Machine-learning estimates, not calculations

* PbF₂ (111) (fluorite type) with a Pd (111) overlayer: ML-estimated r2SCAN+rVV10 (remark: this method failed a lab check: a work of adhesion's change between two substrates) work of separation (WoS) 0.9 J/m²
* hexagonal Ti₅Si₃ (101̄0) grown on B2 ErMg (110): ML-estimated r2SCAN+rVV10 work of interfacial separation 3 J/m²